Estimates from a network trained on simulations for real and hypothetical materials (not first-principles results)

ML-r2SCAN+rVV10 run on amorphous Si28.4Nb4.2O67.4 (remark: a learned potential made the glass) finished: elastic modulus = 62 GPa
ML-r2SCAN+rVV10 run on amorphous Al–Zr–Y–Si–O–N (17.5 at.% Al, 8.9 at.% Zr, 8.5 at.% Y, 3.9 at.% Si, 54.5 at.% O and 6.7 at.% N) (remark: a learned potential made the glass) finished: elastic modulus = 130 GPa
ML-r2SCAN+rVV10 run on amorphous InGe (atomic ratio In:Ge = 73:27) (remark: a learned potential made the glass) finished: elastic modulus = 43.0 GPa
ML-r2SCAN+rVV10 run on amorphous Ge20.3Zr13O66.7 (remark: a learned potential made the glass) finished: elastic modulus = 82 GPa
ML-r2SCAN+rVV10 run on amorphous GeAsSbSe (atomic ratio Ge:As:Sb:Se = 29:10:16:45) (remark: a learned potential made the glass) finished: elastic modulus = 26.1 GPa
ML-r2SCAN+rVV10 run on amorphous W22.4Pb5.2O72.4 (remark: a learned potential made the glass) finished: elastic modulus = 33.8 GPa
ML-DFT (r2SCAN) run on amorphous FeCoBC (atomic ratio Fe:Co:B:C = 51:24:21:4) (remark: a learned potential made the glass; the modulus is about 15% above a fully relaxed glass's) finished: elastic modulus = 185 GPa
ML-r2SCAN+rVV10 run on amorphous Sc72Ba17Co11 oxide (remark: a learned potential made the glass) finished: elastic modulus = 101 GPa
ML-DFT (r2SCAN) run on amorphous ZrCuSiB (atomic ratio Zr:Cu:Si:B = 38:25:18:19) (remark: a learned potential made the glass; the modulus is about 15% above a fully relaxed glass's) finished: elastic modulus = 132 GPa
ML-r2SCAN+rVV10 run on amorphous Zn18.4Mg11.9W8.6Al2O59.1 (remark: a learned potential made the glass) finished: elastic modulus = 82 GPa
ML-DFT (r2SCAN) run on amorphous NiTaPb (atomic ratio Ni:Ta:Pb = 72:15:13) (remark: a learned potential made the glass; the modulus is about 15% above a fully relaxed glass's) finished: elastic modulus = 94 GPa
ML-r2SCAN+rVV10 run on amorphous Si84N16 oxynitride with 23% N (remark: a learned potential made the glass) finished: elastic modulus = 108 GPa
ML-r2SCAN+rVV10 run on amorphous Zr25.7Bi5.5Hf3.1O65.8 (remark: a learned potential made the glass) finished: elastic modulus = 122 GPa
ML-r2SCAN+rVV10 run on amorphous Y72Fe28 oxide (remark: a learned potential made the glass) finished: elastic modulus = 108 GPa
ML-r2SCAN+rVV10 run on amorphous SnAsTe (atomic ratio Sn:As:Te = 7:29:64) (remark: a learned potential made the glass) finished: elastic modulus = 20.5 GPa
ML-r2SCAN+rVV10 run on amorphous LaTiSe (atomic ratio La:Ti:Se = 37:32:31) (remark: a learned potential made the glass) finished: elastic modulus = 54 GPa